At the ML-DFT (r2SCAN) level, tetragonal Mn10Co15Ge9 (space group I4/m, No. 87) shows a g(E_F) of 0.326 per eV per atom.
At the ML-DFT (r2SCAN) level, LaMgAu2Zn2 (space group P-3m1) shows a g(E_F) of 0.554 per eV per atom.
According to ML-DFT (r2SCAN), rhombohedral Ca3MgAg8 (space group R3m, No. 160) has a g(E_F) of 0.469 per eV per atom.
According to ML-DFT (r2SCAN), orthorhombic Pd2Cu3Au (space group Cmmm, No. 65) has a g(E_F) of 0.258 per eV per atom.
According to ML-DFT (r2SCAN), BaLaTi2Sn2 (space group P-3m1) has a g(E_F) of 0.466 per eV per atom.
According to ML-DFT (r2SCAN), Sm2Co3Ga9 (space group Cmcm) has a g(E_F) of 0.384 per eV per atom.
At the ML-DFT (r2SCAN) level, cubic ScPt4Hf (space group F-43m, No. 216) shows a g(E_F) of 0.672 per eV per atom.
According to ML-DFT (r2SCAN), triclinic Co4Cu7Pt (space group P-1, No. 2) has a g(E_F) of 0.485 per eV per atom.
At the ML-DFT (r2SCAN) level, orthorhombic SrAl5In (space group Pban, No. 50) shows a g(E_F) of 0.345 per eV per atom.
At the ML-r2SCAN+rVV10 level, orthorhombic Lu4ThBiN (space group Cmcm, No. 63) shows a g(E_F) of 0.706 per eV per atom.
According to ML-DFT (r2SCAN), tetragonal LaZr2Al (space group P4/mmm, No. 123) has a g(E_F) of 0.94 per eV per atom.
At the ML-DFT (r2SCAN) level, cubic CaTiAuSn (space group F-43m, No. 216) shows a g(E_F) of 0.372 per eV per atom.
At the ML-DFT (r2SCAN) level, trigonal Y3Ir2 (space group P-3m1, No. 164) shows a g(E_F) of 0.548 per eV per atom.
At the ML-DFT (r2SCAN) level, orthorhombic Mg13Cd3 (space group Amm2, No. 38) shows a g(E_F) of 0.354 per eV per atom.
According to ML-DFT (r2SCAN), tetragonal Ti8FeAu3 (space group P4/mmm, No. 123) has a g(E_F) of 0.488 per eV per atom.
At the ML-DFT (r2SCAN) level, tetragonal Ca5Mg4Pt (space group P4/mmm, No. 123) shows a g(E_F) of 0.72 per eV per atom.
At the ML-r2SCAN+rVV10 level, Y8HfN8F2 (space group Cmcm) shows a g(E_F) of 0.147 per eV per atom.
According to ML-DFT (r2SCAN), triclinic Ta6Nb4O22BrF3 (space group P1, No. 1) has a g(E_F) of 0.138 per eV per atom.
According to ML-DFT (r2SCAN), tetragonal TiNi2N (space group P4/mmm, No. 123) has a g(E_F) of 0.621 per eV per atom.
At the ML-DFT (r2SCAN) level, tetragonal Y2MnPt9 (space group P4/mmm, No. 123) shows a g(E_F) of 0.80 per eV per atom.
At the ML-DFT (r2SCAN) level, rhombohedral Hf2Cu3In2 (space group R-3m, No. 166) shows a g(E_F) of 0.313 per eV per atom.
According to ML-DFT (r2SCAN), tetragonal Y2ScAgZr (space group P4/mmm, No. 123) has a g(E_F) of 1.07 per eV per atom.
According to ML-DFT (r2SCAN), HfTiMoCu (space group F-43m) has a g(E_F) of 0.73 per eV per atom.
At the ML-DFT (r2SCAN) level, PdMo2 (space group Fd-3m) shows a g(E_F) of 0.76 per eV per atom.
At the ML-r2SCAN+rVV10 level, orthorhombic Ca4Bi2Mo6CN4 (space group Pmn2_1, No. 31) shows a g(E_F) of 0.333 per eV per atom.
According to ML-DFT (r2SCAN), hexagonal VCrPt6 (space group P-6m2, No. 187) has a g(E_F) of 1.12 per eV per atom.
According to ML-DFT (r2SCAN), monoclinic NbCrIr9Ru (space group Pm, No. 6) has a g(E_F) of 0.72 per eV per atom.
At the ML-DFT (r2SCAN) level, rhombohedral ScNi4CuAl2 (space group R-3m, No. 166) shows a g(E_F) of 0.540 per eV per atom.
At the ML-DFT (r2SCAN) level, hexagonal ScTiNbB6 (space group P6mm, No. 183) shows a g(E_F) of 0.118 per eV per atom.
According to ML-r2SCAN+rVV10, tetragonal Y2PSe (space group P4/mmm, No. 123) has a g(E_F) of 0.297 per eV per atom.
At the ML-DFT (r2SCAN) level, rhombohedral Nb2Ta5 (space group R-3m, No. 166) shows a g(E_F) of 1.26 per eV per atom.
According to ML-DFT (r2SCAN), orthorhombic LaPt2 (space group Pnnm, No. 58) has a g(E_F) of 0.390 per eV per atom.